Compound, Space group, Functional, Result
LiGa4Cu2AgS8, I-4, ML-r2SCAN meta-GGA, largest longitudinal d 1.8 pC/N
tetragonal Al2BeCo4Sn, P4/mmm, ML-r²SCAN+rVV10, volume 11.5 Å³ per atom
trigonal C6CoN6Sn2, P-3, ML-r²SCAN+rVV10, gap slope with pressure -114 meV/GPa
triclinic Ga3Na7O8, P-1, ML-r²SCAN+U shifted to the HSE06 gap, refractive index at long wavelengths 1.64